crystal & symmetry & theory & remark & result \\
\hline
BiSc(BO$_3$)$_2$ & R$\bar{3}$ & ML-r2SCAN+rVV10 & - & lattice contribution to the thermal conductivity at room temperature (directional average, single isotope per element, r2SCAN + BTE) 5 W/mK \\
BaTiO$_3$/LaIn$_{0.5}$Ga$_{0.5}$O$_3$ heterojunction on a (001) K$_{0.5}$Ag$_{0.5}$Ta$_{0.75}$Sb$_{0.25}$O$_3$ substrate & - & an ML model of a dielectric-dependent hybrid+SOC & this method failed a lab check & CBO (second layer relative to the first layer) 1.9 eV \\